Within ML-r2SCAN and r2SCAN+rVV10, NaTmSe2 (R-3m) is found to have a static dielectric constant ε0 of 12.

Within ML-r2SCAN with HSE06 band edges, Cl_Se in Ba2B4Se13 (P21/c) (growth conditions giving the lowest defect formation energy) (remark: further charges may be stable) is found to have a defect formation energy E^f for a mid-gap Fermi level of 1.0 eV.

Ta6Re4Tc4Bi5N5 (I4/mmm) was studied in ML-DFT-r2SCAN, where its bulk modulus K equals 115 GPa.

The (11-23) surface plane of NiLuPd2 (R-3m) was studied in ML-DFT-r2SCAN, where its vacuum work function equals 4.0 eV.

Cs3K8RbGd4F24 (I-4) was studied in ML-DFT-r2SCAN, where its predicted energy band gap equals 6.1 eV.

a Pd2Ge contact to Ge(110) was studied in ML-r2SCAN with HSE06 band edges (remark: this method failed a lab check), where its n-type Schottky barrier equals 0.6 eV.

Within ML-DFT-HSE06, Mn3Cr3W2O16 (Cmc21) is found to have a predicted energy band gap of 1.7 eV.

Ba9AlCu7Ag12W (Pmm2) was studied in ML-DFT-r2SCAN, where its bulk modulus K equals 38 GPa.

Within an ML model of a dielectric-dependent hybrid with spin–orbit coupling, Y0.5Bi0.5Sc0.75Lu0.25O3/PbHf0.5Sn0.5O3 on Ba0.5Pb0.5Zr0.5Ge0.5O3(001) (remark: this method failed a lab check) is found to have a CBO (PbHf0.5Sn0.5O3 − Y0.5Bi0.5Sc0.75Lu0.25O3) of -1.1 eV.

Within ML-r2SCAN with HSE06 band edges, N_i in Ba10Li5Re2Tc3N20 (P21/m) (growth conditions giving the lowest defect formation energy) (remark: further charges may be stable) is found to have a defect formation energy E^f for a mid-gap Fermi level of 2.0 eV.

Mn2Fe21Ge6 (Fm-3m) was studied in ML-DFT-r2SCAN, where its Drude plasma frequency equals 3.6 eV.

the a-SiO2/a-HfO2 interface with NbO_x interlayer (Nb dose 3.6×10¹⁴ cm⁻²) was studied in ML-DFT-r2SCAN (remark: a learned potential made the glass; this method failed a lab check; the HfO2 is largely crystalline), where its threshold voltage shift equals -0.24 V.

Bi7Cu16CrO32 (C2) was studied in ML-r2SCAN+U, where its E_f equals -1.0 eV per atom.

Within ML-DFT-r2SCAN, Ti in dilute solid solution in Ir (iridium) (Fm-3m) is found to have a solution energy relative to the elemental solute of -2.9 eV.

Within ML-DFT-r2SCAN, the (010) surface of Gd4Y3AlO12 (Pnma) (from the bulk band edges) is found to have an IP of 4.1 eV.

The (001) surface of AgTi2Sb3 (P-4m2) was studied in ML-r2SCAN+rVV10, where its γ_surf equals 0.8 J m⁻².

Within ML-r2SCAN with HSE06 band edges, a VNi2 contact to O-terminated diamond(001) (remark: this method failed a lab check) is found to have an n-type Schottky barrier of 3.1 eV.

Within an ML model of a dielectric-dependent hybrid with spin–orbit coupling, LaGa0.5Lu0.5O3/KTaO3 on PbSnO3(001) (remark: this method failed a lab check) is found to have a VBO (LaGa0.5Lu0.5O3 − KTaO3) of 0.1 eV.

Within ML-DFT-r2SCAN, a neutral Mg vacancy in AcMg6Au4 (P-6m2) (Mg-rich) is found to have a defect formation enthalpy ΔHf of 1.2 eV.

trigonal PtSe2(0001)/cuprite Cu2O(110) was studied in ML-r2SCAN+rVV10 (remark: this method failed a lab check), where its interface separation energy equals 0.9 J m⁻².

a HfAl3 contact to Ge(111) was studied in ML-r2SCAN with HSE06 band edges (remark: this method failed a lab check), where its n-type Schottky barrier equals 0.5 eV.

Within ML-r2SCAN+rVV10, amorphous Al40P32Ni28 oxide (remark: a learned potential made the glass) is found to have a mass per unit volume of 3.2 g/cm3.

ZrS3 monolayer on a HfN(100) electrode was studied in ML-r2SCAN+rVV10 with HSE06 band edges (remark: this method failed a lab check), where its n-type Schottky barrier equals 0.1 eV.

Within ML-DFT-r2SCAN, the (10-10) surface plane of In3PO4 (P63) is found to have an IP of 4.6 eV.